ZnCa$_{6}$Ba$_{2}$ in C2/m, No. 12 | ML-r2SCAN | plasma frequency 1.96 eV
NpPaAc$_{2}$N$_{6}$(100) surface in P2$_{1}$/c, No. 14 | ML-r2SCAN | ionization energy 3.39 eV
melt-quenched amorphous Al$_{23.7}$Mg$_{8.4}$W$_{8}$O$_{43}$N$_{16.7}$ | ML-r2SCAN (remark: a learned potential made the glass) | static dielectric constant 10.8
TlRbSe$_{3}$ in Cmc2$_{1}$, No. 36 | ML-HSEsol | estimated band gap 1.10 eV